the (100) Na2ZnSiS4 surface (Pc) (from the bulk band edges) was studied in ML-r2SCAN+rVV10, where its ionisation energy equals 6.19 eV.

Within ML-r2SCAN, RbNd2AuO2F6 (I4/mcm) (remark: without LO-TO splitting) is found to have a highest-frequency Γ mode without LO–TO splitting of 675 1/cm.

NaZnAlSb2 (P2/m) was studied in ML-r2SCAN+rVV10, where its modulus of rigidity equals 19.2 GPa.

Within ML-r2SCAN+rVV10, BaFe3Bi4Sb3As (Cc) is found to have a modulus of rigidity of 24.3 GPa.

Within ML-r2SCAN+rVV10, RuAl(110) in contact with Ta-terminated TaN(0001) (tungsten carbide structure) (remark: this method failed a lab check) is found to have a work of separation of 5.55 J m⁻².

Within ML-r2SCAN, a-Al0.49Si0.37La0.14Ox (remark: a learned potential made the glass) is found to have a formation energy of -3.15 eV/atom.

Within ML-r2SCAN+rVV10, a-Sn0.72W0.14Ga0.14Ox (remark: a learned potential made the glass) is found to have a mass density (ρ) of 6.45 g/cm^3.

Within ML-r2SCAN, LiTa7Nb2C9 (P4/mmm) is found to have a modulus of rigidity of 203 GPa.